Rough figures, taken from calculations and perturbed at random.

When the C-Zr pair (C_O–Zr_Al) in alpha-Al2O3 is treated with approximate DFT-HSE06, the association energy (> 0 is attractive) for C_O^•• + Zr_Al^• -> (C_O-Zr_Al)^••• is about -0.88 eV.
The entry for a SnSe2/BiTeCl van der Waals heterostructure records the approximate r2SCAN+rVV10 with HSE06 band edges conduction band discontinuity ΔEc (positive if higher in the top layer) as about 1.26 eV.
In the case of GaN with an a-Ta0.6Dy0.4O2.1 overlayer (remark: a learned potential made the glass; 4f levels left out), the valence-band offset ΔEv (hole barrier) from approximate r2SCAN with hybrid band edges is about 1.15 eV.
[approximate r2SCAN+rVV10 with HSE06 band edges] The valence band discontinuity ΔEv (positive if higher in the bottom layer) for a Mg(OH)2/CdBr2 van der Waals heterostructure (remark: this method failed a lab check: barrier for holes) is about -2.05 eV.
At the approximate r2SCAN (VASP, relaxed, cells: 2, spin orbit: False) level, the change in n-type Schottky barrier height for As for Si in plane 4 (site 1, with 4 Si as neighbours) at a contact of amorphous Pt0.50Si0.50 on Si, sample 3 is -1.0 eV.
